formula & symmetry & case & theory & result \\
\hline
KYSe2 & R-3m, No. 166 & - & ML-r2SCAN+rVV10 & direction-averaged phonon thermal conductivity of the isotopically pure crystal at room temperature from the Boltzmann transport equation with r2SCAN 4.9 W/(m·K) \\
K2Ti3Ag4O9 & I-4m2, No. 119 & at 300 K & ML-DFT-r2SCAN & isotopically pure lattice thermal conductivity 1.19 W/(m·K) \\
LiZnInS3 & R3m, No. 160 & at 300 K & ML-DFT-r2SCAN & isotopically pure lattice thermal conductivity 7.8 W/(m·K) \\
TiV5Ga3O12 & Fm-3m, No. 225 & at 300 K & ML-r2SCAN+U & isotopically pure lattice thermal conductivity 18.1 W/(m·K) \\
CdBeTeSe & R3m, No. 160 & - & ML-DFT-r2SCAN & direction-averaged phonon thermal conductivity of the isotopically pure crystal at room temperature from the Boltzmann transport equation with r2SCAN 10.7 W/(m·K) \\
K2CaMgCl6 & C2 & temperature: 300 & ML-DFT-r2SCAN & direction-averaged phonon thermal conductivity of the isotopically pure crystal at room temperature from the Boltzmann transport equation with r2SCAN 0.75 W/(m·K) \\
Tl3As2P3H3S12 & P-1, No. 2 & - & ML-DFT-r2SCAN & direction-averaged phonon thermal conductivity of the isotopically pure crystal at room temperature from the Boltzmann transport equation with r2SCAN 0.38 W/(m·K) \\
La3Au3Bi2Te2 & I213 & temperature: 300 & ML-DFT-r2SCAN & direction-averaged phonon thermal conductivity of the isotopically pure crystal at room temperature from the Boltzmann transport equation with r2SCAN 1.10 W/(m·K) \\